ML estimates.

AlH2P3O10·2H2O (P2/c), at 300 K by ML-r²SCAN -> phononic part of the thermal conductivity 2.54 W/mK
VAgSr$_2$O$_6$ (Cm), 300 K by ML-r²SCAN -> phononic part of the thermal conductivity 1.99 W/mK
Cu2CdSnTe4 (I-42m), at 300 K by ML-r²SCAN -> phononic part of the thermal conductivity 5.0 W/mK
Mg3Se2S (C2), at 300 K by ML-r²SCAN+rVV10 -> phononic part of the thermal conductivity 11.2 W/mK
Ba$_4$P$_2$Se (I4$_1$/amd), 300 K by ML-r²SCAN+rVV10 -> phononic part of the thermal conductivity 1.49 W/mK
FeHg$_2$AgTe$_4$ (P1), 300 K by ML-r²SCAN+rVV10 -> phononic part of the thermal conductivity 0.40 W/mK
Al$_2$MgSiO$_6$ (C2/c), 300 K by ML-r²SCAN -> phononic part of the thermal conductivity 6.7 W/mK
KBi(IO3)4 (No. 1), calculated at 300 K by ML-r²SCAN -> phononic part of the thermal conductivity 0.86 W/mK
MgSrCaGe$_2$O$_7$ (P2$_1$), 300 K by ML-r²SCAN -> phononic part of the thermal conductivity 1.22 W/mK
SnVTmO$_8$ (I4$_1$/amd), 300 K by ML-r²SCAN -> phononic part of the thermal conductivity 2.76 W/mK
Ca$_2$S$_2$O$_7$ (R-3), 300 K by ML-r²SCAN -> phononic part of the thermal conductivity 1.63 W/mK
Ba$_6$MoO$_8$Se (I4$_1$/amd), 300 K by ML-r²SCAN -> phononic part of the thermal conductivity 1.16 W/mK
PdCuRbCsF$_6$ (R3), 300 K by ML-r²SCAN+U -> phononic part of the thermal conductivity 1.12 W/mK
Ag$_2$CaP$_4$O$_{12}$ (P2$_1$/c), 300 K by ML-r²SCAN -> phononic part of the thermal conductivity 1.17 W/mK
TiO$_4$Te (Pnma), 300 K by ML-r²SCAN -> phononic part of the thermal conductivity 3.16 W/mK
AgScSe$_2$ (P2$_1$2$_1$2$_1$), 300 K by ML-r²SCAN -> phononic part of the thermal conductivity 0.79 W/mK
K$_2$PtI$_6$O$_{18}$ (R-3), 300 K by ML-r²SCAN -> phononic part of the thermal conductivity 1.35 W/mK
ThSr$_2$Br$_8$ (Immm), 300 K by ML-r²SCAN -> phononic part of the thermal conductivity 0.75 W/mK
VZr$_3$AsCO$_8$ (C2), 300 K by ML-r²SCAN+rVV10 -> phononic part of the thermal conductivity 3.19 W/mK
Sr3LaRhO6 (R-3c), at 300 K by ML-r²SCAN -> phononic part of the thermal conductivity 3.8 W/mK
BiCl$_3$ (P-31m), 300 K by ML-r²SCAN+rVV10 -> phononic part of the thermal conductivity 0.79 W/mK
BaCdMg$_6$O$_8$ (P2$_1$), 300 K by ML-r²SCAN -> phononic part of the thermal conductivity 4.0 W/mK
Cu$_6$Ga$_3$Al$_3$Te$_6$Se$_4$S$_2$ (C2), 300 K by ML-r²SCAN -> phononic part of the thermal conductivity 5.0 W/mK
Mo$_2$LaO$_8$ (C2/c), 300 K by ML-r²SCAN -> phononic part of the thermal conductivity 1.54 W/mK
Se2S (P21), at 300 K by ML-r²SCAN+rVV10 -> phononic part of the thermal conductivity 1.34 W/mK
CaY2PdO6 (P21/c), at 300 K by ML-r²SCAN -> phononic part of the thermal conductivity 2.98 W/mK
GeFeS (Pmn2$_1$), 300 K by ML-r²SCAN -> phononic part of the thermal conductivity 19.7 W/mK
CoRhC$_6$P$_6$ (Fm-3m), 300 K by ML-r²SCAN -> phononic part of the thermal conductivity 19.0 W/mK
BiF$_3$ (P-3c1), 300 K by ML-r²SCAN -> phononic part of the thermal conductivity 1.39 W/mK
ScF3 (Cmcm), at 300 K by ML-r²SCAN -> phononic part of the thermal conductivity 5.5 W/mK
Sr4CrMoC8 (C2/m), at 300 K by ML-r²SCAN+U -> phononic part of the thermal conductivity 4.9 W/mK
AlZn$_2$AgSe$_4$ (I-42m), 300 K by ML-r²SCAN+rVV10 -> phononic part of the thermal conductivity 3.10 W/mK